{"compound": "cubic NbIrSi", "space_group": "F-43m", "method": "ML-r2SCAN", "static permittivity": 27}